1. Ca21BeCu9Au21 in C2/m: ML-GGA-PBEsol room-temperature resistivity 24.8 μΩ-cm
2. Y2ZrB6 in P6/mmm: ML-r²SCAN room-temperature resistivity 12.9 μΩ-cm
3. TiC in Fm3̄m: ML-r²SCAN room-temperature resistivity 12.1 μΩ-cm
4. In₅LaCa₄ in P4/mmm: ML-r²SCAN room-temperature resistivity 26.1 μΩ-cm
5. Bi₉Pr₈La₄ in C222₁: ML-PBEsol + spin-orbit coupling room-temperature resistivity 109 μΩ-cm
6. Mn2CH in P3m1: ML-GGA-PBEsol room-temperature resistivity 35.2 μΩ-cm
7. GdCd2 in P6/mmm: ML-r²SCAN room-temperature resistivity 34.4 μΩ-cm
8. Fe6Ge2Si in Amm2: ML-GGA-PBEsol room-temperature resistivity 51 μΩ-cm
9. Mg4Ir7Ga6 in Im-3m: ML-PBEsol + spin-orbit coupling room-temperature resistivity 49 μΩ-cm
10. Pd₃Np in Pm3̄m: ML-GGA-PBEsol room-temperature resistivity 14.6 μΩ-cm
11. BiSr₂ in I4/mmm: ML-PBEsol + spin-orbit coupling room-temperature resistivity 110 μΩ-cm
12. Sr5Cd3 in I4/mcm: ML-r²SCAN room-temperature resistivity 67 μΩ-cm
13. Fe₃SbSe₃S₃ in Cmcm: ML-r²SCAN room-temperature resistivity 130 μΩ-cm
14. Ni₂Cu₂Zn₃Dy₉ in R3̄m: ML-r²SCAN room-temperature resistivity 97 μΩ-cm
15. V3ZnC in Cmcm: ML-r²SCAN room-temperature resistivity 80 μΩ-cm
16. Sn₇Ni₄Ga₄LaLi₂ in Pnma: ML-r²SCAN room-temperature resistivity 40.1 μΩ-cm